Estimated by a model fitted to DFT

According to ML-r2SCAN, interstitially diffusing As with charge +1 in SiC (4H) has an activation energy for migration of 2.42 eV.